Surrogate-model predictions

Formula  Space group  Case  Theory  Remark  Double donor level (+2/+1) above Ev [eV]
monoclinic HfO2  No. 14  (As_O–Zr_Hf) defect complex  estimated HSE06  shallow levels aren't counted  2.18